Fm-3m Ir(111) on Pm-3m KZnF3(110) | ML-r2SCAN+rVV10 with HSE06 band edges (remark: this method failed a lab check) | Ec − EF at the interface 2.7 eV